Compound & Symmetry & System & Method & Remark & Result \\
\hline
NbIn$_6$Ni$_6$GePt$_5$ & P$\bar{3}$m1 & - & ML-r²SCAN & - & ⟨ε$_2$^inter⟩ (800–2500 nm) 41.4 \\
Pt$_9$GaTa$_2$ & P4/mmm & - & ML-r²SCAN & - & N(E$_F$) including spin-orbit coupling 0.554 per eV per atom \\
Pd2FrGa2 & P4/mbm & - & ML-r²SCAN & - & reflectance at a wavelength of 633 nm 48.3 % \\
AlCa$_6$N$_5$ & P6$_3$/mcm & Li replacing Ca, in the growth that favours it most & ML-r2SCAN with HSE06 band edges & further charges may be stable & formation energy in the 0 charge state with the Fermi level at the valence band maximum 1.76 eV \\